At the ML-r²SCAN level, Sc2Fe5GeSn2 (space group #127) shows a ρλ figure of merit along the worst transport axis of 28.9 ×10⁻¹⁶ Ω m².